Machine-learning estimates for known or invented materials

When CaLa2Mn6Au6 [P-3m1, trigonal] is calculated with ML-r²SCAN, the C33 is 119 GPa. When MnGa2 [Immm, orthorhombic] is calculated with ML-r²SCAN, the C33 is 169 GPa. When CuBa3Sb4 [R3, rhombohedral] is calculated with ML-r²SCAN, the C33 is 56 GPa. When La2MnSnTe5 [Cmc2_1, orthorhombic] is calculated with ML-r2SCAN+rVV10, the C33 is 69 GPa. When CaZnSnSe4 [P-1, triclinic] is calculated with ML-r²SCAN, the C33 is 63 GPa. When SbTeS2 [P1, triclinic] is calculated with ML-r2SCAN+rVV10, the C33 is 21 GPa. When Y8AuSb5 [I-4] is calculated with ML-r2SCAN+rVV10, the C33 is 133 GPa. When Sc6SbAs3P2 [C2/m, monoclinic] is calculated with ML-r²SCAN, the C33 is 156 GPa. We ran ML-r²SCAN on KDyO2 [R-3m, rhombohedral] and found that its C33 is 145 GPa. When Bi2AuHfO6 [Immm, orthorhombic] is calculated with ML-r2SCAN+U and HSE06, the C33 is 173 GPa. When PdAg2 [I4/mmm, tetragonal] is calculated with ML-r²SCAN, the C33 is 152 GPa. When CaMg2Sb6O18 [Cmce, orthorhombic] is calculated with ML-r2SCAN+rVV10, the C33 is 318 GPa. When F14AgZn [P4/mmm, tetragonal] is calculated with ML-r²SCAN, the C33 is 42 GPa. We ran ML-r²SCAN on CaSrCo4B4 [P4/mmm, tetragonal] and found that its C33 is 160 GPa. When Rb6Si2TeSe3 [C2/m, monoclinic] is calculated with ML-r2SCAN+rVV10, the C33 is 25 GPa. When Sr2Al7B8 [P4_2/m, tetragonal] is calculated with ML-r²SCAN, the C33 is 275 GPa. When Ti4PtZn5 [P4/mmm, tetragonal] is calculated with ML-r²SCAN, the C33 is 164 GPa. We ran ML-r²SCAN on HoIrSi3 [I4mm] and found that its C33 is 248 GPa. When YMg2Ag [P4/mmm, tetragonal] is calculated with ML-r²SCAN, the C33 is 72 GPa. We ran ML-r²SCAN on Si2Rh5ZnTa2 [P4/mbm] and found that its C33 is 340 GPa. We ran ML-r²SCAN on VAg4 [R-3m, rhombohedral] and found that its C33 is 163 GPa. We ran ML-r²SCAN on Nb2PdZn [P4/mmm, tetragonal] and found that its C33 is 254 GPa. When SrRhAgIn [C2/m] is calculated with ML-r²SCAN, the C33 is 71 GPa. When AgTi2O4 [Pmmn] is calculated with ML-r2SCAN+U, the C33 is 205 GPa. We ran ML-r²SCAN on AlIn3Ir4Se16 [P4/mmm, tetragonal] and found that its C33 is 130 GPa. When Zn3Y [P4/mbm, tetragonal] is calculated with ML-r²SCAN, the C33 is 123 GPa. When Co6B20P5Rh4 [Pm, monoclinic] is calculated with ML-r²SCAN, the C33 is 453 GPa. When Sc3Hf2Zr3 [Immm, orthorhombic] is calculated with ML-r²SCAN, the C33 is 111 GPa. We ran ML-r2SCAN+rVV10 on C16H12CdCl2N4O2 [C2/c, monoclinic] and found that its C33 is 26 GPa. We ran ML-r²SCAN on BeMnO2 [P3m1] and found that its C33 is 281 GPa. When Pb7H5IO5 [P4, tetragonal] is calculated with ML-r2SCAN+rVV10, the C33 is 38 GPa. We ran ML-r²SCAN on Y4Pd3Pb4 [R3, rhombohedral] and found that its C33 is 110 GPa.